Compound	Symmetry	Method	Wavelength (dip in reflectance) [nm]
Ru2OsCo	Fm-3m, no. 225	ML-r²SCAN	478